{"compound": "Ti3Au/SiGe(110) metal-semiconductor junction", "method": "ML-r2SCAN with HSE06 band edges", "remark": "this method failed a lab check", "electron barrier [eV]": 0.6}
{"compound": "NbPd3/β-Ga2O3(-201) metal-semiconductor junction", "method": "ML-r2SCAN with HSE06 band edges", "remark": "this method failed a lab check", "electron barrier [eV]": 0.2}
{"compound": "ReO3/GaAs(001) metal-semiconductor junction", "method": "ML-r2SCAN with HSE06 band edges", "remark": "this method failed a lab check", "electron barrier [eV]": 0.9}
{"compound": "TaC on diamond(111)", "method": "ML-r2SCAN with HSE06 band edges", "remark": "this method failed a lab check", "electron barrier [eV]": 4.5}
{"compound": "TiAl2/4H-SiC(0001) metal-semiconductor junction", "method": "ML-r2SCAN with HSE06 band edges", "remark": "this method failed a lab check", "electron barrier [eV]": 1.0}
{"compound": "Ti4P3/InGaAs2(001) metal-semiconductor junction", "method": "ML-r2SCAN with HSE06 band edges", "remark": "this method failed a lab check", "electron barrier [eV]": 0.0}
{"compound": "RhPb2/InAlP2(110) metal-semiconductor junction", "method": "ML-r2SCAN with HSE06 band edges", "remark": "this method failed a lab check", "electron barrier [eV]": 1.2}
{"compound": "ScNi2Ga/diamond(001) metal-semiconductor junction", "method": "ML-r2SCAN with HSE06 band edges", "remark": "this method failed a lab check", "electron barrier [eV]": 4.1}
{"compound": "V2Ga5/BAs(001) metal-semiconductor junction", "method": "ML-r2SCAN with HSE06 band edges", "remark": "this method failed a lab check", "electron barrier [eV]": 1.3}
{"compound": "Au3Cu/AlN(000-1) metal-semiconductor junction", "method": "ML-r2SCAN with HSE06 band edges", "remark": "this method failed a lab check", "electron barrier [eV]": 4.1}
{"compound": "ZrCr2/ZnO(10-10) metal-semiconductor junction", "method": "ML-r2SCAN with HSE06 band edges", "remark": "this method failed a lab check", "electron barrier [eV]": -0.1}
{"compound": "PdSb2/InP(110) metal-semiconductor junction", "method": "ML-r2SCAN with HSE06 band edges", "remark": "this method failed a lab check", "electron barrier [eV]": 0.5}